Task: estimate the ML-r2SCAN+rVV10 result for a neutral Mo vacancy defect (Vac_{Mo}) in ThMo2O8 in C2/m, monoclinic (in the molybdenum-rich limit).
Answer: E_form 11.9 eV

Q: What does ML-DFT-r2SCAN give for TaNi2Te3 in P-3m1, trigonal?
A: The estimated bandgap energy is 0.0 eV.

Task: estimate the ML-DFT-r2SCAN result for a neutral S vacancy defect (Vac_{S}) in SrAlB4MoS10 in P-1, triclinic (in the sulfur-rich limit).
Answer: E_form 2.8 eV

Q: What does ML-DFT-r2SCAN give for the (111) V2O5 surface in C2/m, monoclinic?
A: The E_surf is 0.3 J/m2.